Estimates, from a fitted model

For each compound: ML-estimated Debye temperature [K]; ML-estimated Young modulus [GPa]; ML-estimated Vickers hardness [gigapascals]; ML-estimated thermal expansion coefficient [ppm/°C]
Mg23PPd6 = 330 72 3.77 20.2
Ti3Al0.43Ga0.57 = 459 154 6.9 10.5
Os0.96Ru0.04O2 = 459 281 17.5 4.7
PrAgBi2 = 184 70 1.36 16.3
Nb0.4Mo0.6 = 389 246 4.09 6.4
PrAgGe = 286 116 3.14 13.7
Ba0.42Ni4Sb5.52Sn6.48 = 270 113 4.91 13.7
IrIn2 = 242 132 4.27 11.5
ScTi = 360 90 1.41 9.3
Ba2Cu3P2O2 = 285 106 4.81 14.6
ZnCu4Si (F-43m) = 378 168 6.5 16.4
NbPtSe5 = 200 55 2.06 14.4
TiTaCoAu = 237 153 5.6 10.2
EuAs4Ge = 227 61 3.51 12.7
Mn0.8Cu0.2O = 443 128 6.1 11.8
ZrP1.78S0.22 = 487 189 8.1 9.9
FeNi2B2N = 548 273 10.8 11.2
Tb0.25Bi1.75Se3 = 177 52 1.24 14.3
LuCuGe = 330 148 4.28 13.1
AlCPr2 = 277 88 3.89 9.5
Co1.6Cu0.4Ni = 436 201 1.57 13.8
ZnZrGe2 = 395 175 3.97 12.9
Cd3Ni3Sb2P2 = 253 98 4.21 13.8
ErAgCu4 = 274 119 5.5 15.2
NbPbSe2 = 162 60 1.67 11.7
Pd0.06Ni0.94 = 442 211 1.29 13.0
Rb3Cd2Cr2I13 = 112 17.0 0.92 29.5
Ni0.67Co0.33S2 = 428 138 7.0 12.9
LaNbAl5Cu2 = 442 174 6.9 12.8
Be13P = 1108 286 13.3 10.6
La2Ni2Sn = 220 72 3.72 14.1
ZnFeS2 = 308 76 2.34 9.1